Machine-learning estimates, not calculations

Crystal	Symmetry	Case	Theory	Migration barrier [eV]
zinc-blende boron monoarsenide	-	Au_i diffusion, singly negative	ML-estimated HSE06	1.27
β-gallium sesquioxide	-	Al_i diffusion, singly positive	estimated HSE06	1.33
rock-salt magnesium monoxide	-	diffusion of Mg-site Fe via Mg vacancies, singly positive	ML-r²SCAN	2.91
Y3Al5O12	Ia-3d	I migration by the vacancy mechanism, garnet, on O's site, paired with a vacancy of O, charge +1	ML-estimated r²SCAN	3.74
CaF2	Fm-3m	Nb migration by the vacancy mechanism, fluorite-type, on Ca's site, paired with a vacancy of Ca, charge 0	ML-estimated r²SCAN	2.81
fcc iridium	-	diffusion of Ir-site Te via Ir vacancies	surrogate r²SCAN	2.5
zircon-type hafnium(IV) silicate	-	W_i diffusion, triply positive	ML-r²SCAN	1.06
fcc gold	-	diffusion of Au-site In via Au vacancies	ML-estimated r²SCAN	0.72
rock-salt zirconium(III) nitride	-	diffusion of N-site Pd via N vacancies	surrogate r²SCAN	3.78
3C-carborundum	-	Co_i diffusion, triply positive	estimated r²SCAN	3.42
tetragonal tin(II) oxide	-	Sc_i diffusion, triply positive	ML-estimated r²SCAN	0.91
zinc-blende cadmium(II) telluride	-	Sn_i diffusion, net charge +4	estimated r²SCAN	1.3
orthorhombic disilicon dinitride oxide	-	Al_i diffusion, singly negative	ML-estimated HSE06	1.37
AlN	P63mc	Li migration by the vacancy mechanism, wurtzite, on Al's site, paired with a vacancy of Al, charge -5	ML-r²SCAN	2.17
zinc-blende gallium(III) antimonide	-	diffusion of Ga-site Zr via Ga vacancies, net charge +4	estimated HSE06	1.94
fluorite-type nickel disilicide	-	diffusion of Ni-site N via Ni vacancies	estimated r²SCAN	2.61
bixbyite diindium trioxide	-	Pt_i diffusion, net charge +4	estimated HSE06	1.73
LaAlO3	R-3c	N migration by the interstitial mechanism, rhombohedral, charge -1	ML-estimated r²SCAN	1.27
zinc-blende aluminium arsenide	-	diffusion of Al-site La via Al vacancies, triply negative	ML-estimated r²SCAN	2.35
monoclinic hafnium(IV) oxide	-	P_i diffusion, triply positive	ML-predicted r²SCAN	2.4
wurtzite zinc monoxide	-	diffusion of Zn-site Ti via Zn vacancies, net charge 0	ML-predicted r²SCAN	1.46
cuprite red copper oxide	-	I_i diffusion, singly negative	surrogate r²SCAN	0.35
diamond-cubic carbon	-	diffusion of C-site Ga via C vacancies, singly negative	estimated r²SCAN	8.93
fcc aluminium	-	diffusion of Al-site Te via Al vacancies	ML-predicted r²SCAN	0.93